Machine-learning estimates, not calculations

Crystal, Method, Remark, Work of separation [J/m²]
F-43m SiC(100) on P63mc CdS(11-20), ML-r²SCAN+rVV10, -, 2
P2_1/c MoO2 (100)/Fm-3m Co (100) junction, ML-r²SCAN+rVV10, -, 2.23
Pnma CoB (001)/R3m NiS (10-11) junction, ML-r²SCAN+rVV10, -, 3.11
Pm-3m ZrIr3 (100)/Fd-3m MgCu2 (100) junction, ML-r²SCAN+rVV10, -, 3.94
Ni (001)/Sr-terminated cubic perovskite-structured SrMoO3 (001), ML-r²SCAN+rVV10, "this method has passed no lab check, and failed one on pairs that react", 1.47
Pnma Sr3SiO (010)/I23 Bi12GeO20 (100) junction, ML-r²SCAN+rVV10, -, 1.47
I4_1md NbAs (103)/Immm K2PtS2 (011) junction, ML-r²SCAN+rVV10, this method failed a lab check: work of separation, 0.46
Fm-3m ZrC (100)/I4/mcm Ta2B (101) junction, ML-r²SCAN+rVV10, -, 3.32
P4_2/mnm SnO2 (101)/P-3m1 La2O3 (01-11) junction, ML-r²SCAN+rVV10, -, 1.56
Pnma SrY2O4(001) on Fm-3m KI(110), ML-r²SCAN+rVV10, -, 0.44
Fddd TiSi2 (111)/P6_3/mcm Hf5Al3N (10-10) junction, ML-r²SCAN+rVV10, -, 3.17
Fm-3m Pb (100)/Fm-3m LiF (100) junction, ML-r²SCAN+rVV10, this method failed a lab check: work of separation, 0.24
Pm-3m MgAu (100)/Fm-3m PtIn2 (111) junction, ML-r²SCAN+rVV10, -, 1.7
Ce (111)/scheelite-structured PbWO4 (001), ML-r²SCAN+rVV10, this method failed a lab check: a work of adhesion's change between two substrates, 1.43
P-6m2 MoP (0001)/P3_221 SiO2 (10-10) junction, ML-r²SCAN+rVV10, this method failed a lab check: work of separation, 3.13
P-43m Cu3NbS4 (110)/Cc Ga2Se3 (010) junction, ML-r²SCAN+rVV10, -, 0.75
Pnma NiGe (101)/P6/mmm YCu5 (11-21) junction, ML-r²SCAN+rVV10, -, 2.94
Pbcn W2C(101) on C2/m NbAs2(001), ML-r²SCAN+rVV10, -, 3.96
I4/m Ti5Se4(100) on P63/mmc Zr(10-11), ML-r²SCAN+rVV10, -, 1.96
Fm-3m Ir(110) on I-42d CuInSe2(110), ML-r²SCAN+rVV10, this method failed a lab check: work of separation, 2.56
P-3m1 TiSe2 (0001)/Ibam SiSe2 (010) junction, ML-r²SCAN+rVV10, this method failed a lab check: work of separation, 0.23
Pnma BiCuS2 (001)/I4/mmm OsAl2 (001) junction, ML-r²SCAN+rVV10, -, 1.81
Fm-3m Rb2S (111)/Fm-3m Li3Sb (111) junction, ML-r²SCAN+rVV10, -, 0.46
R-3m Bi4Se3(0001) on R-3m KLaS2(10-11), ML-r²SCAN+rVV10, this method failed a lab check: work of separation, 0.29